# Predictions of a model fitted to DFT for materials that may not exist

non-crystalline silicon aluminum scandium oxide (Si<sub>0.46</sub>Al<sub>0.46</sub>Sc<sub>0.08</sub>O<sub>1.73</sub>) by an ML model of a learned potential -> mass density (ρ) 2.58 g cm⁻³
La<sub>3</sub>Cu<sub>5</sub>B (11-20) (space group P-62m) by ML-r²SCAN -> adsorption energy E<sub>ads</sub> of O at the r2SCAN level -2.87 eV
Cs10Te4S (space group I4/m) by ML-r2SCAN+rVV10 -> estimated energy band gap 2.21 eV
Cs<sub>2</sub>Cd<sub>3</sub>Te<sub>4</sub> (space group Ibam), Cs vacancy (VCs) by ML-DD-RSH-CAM (remark: further charges may be stable) -> ε(0/1−) − E<sub>v</sub> 0.32 eV
MnScGaS<sub>4</sub> (space group Pnma) by ML-r²SCAN -> modulus of elasticity in shear 33.9 GPa
P2<sub>1</sub>3 rhodium silicide (110) deposited on P6<sub>3</sub>mc gallium nitride (11-20), coincidence cell 2 by ML-r2SCAN+rVV10 with HSE06 band edges (remark: this method failed a lab check) -> Schottky barrier Φ<sub>n</sub> 0.93 eV
GaVO<sub>4</sub> (space group Pnc2) by ML-r2SCAN+rVV10 -> enthalpy of formation -2.35 eV per atom
SbI<sub>2</sub>F (space group Pnma) by ML-r2SCAN+rVV10 -> incompressibility 12.7 GPa
PrAuO<sub>2</sub> (space group R-3m) by ML-r2SCAN+rVV10 -> incompressibility 111 GPa
non-crystalline Se-As-Ga (30 at.% As and 26 at.% Ga, balance Se) by ML-r2SCAN+rVV10 (remark: a learned potential made the glass) -> Young's modulus E 31.9 GPa
a-HfO<sub>2</sub> with a largely disordered titanium trialuminide metal gate, with 2 interfacial O atoms per nm² by ML-r²SCAN (remark: a learned potential made the glass) -> unrelaxed W<sub>sep</sub> 2.65 J/m^2
SrY<sub>2</sub>NiO<sub>5</sub> (100) (space group Pnma), from the bulk band edges by ML-r²SCAN -> E<sub>vac</sub> − E<sub>VBM</sub> 4.46 eV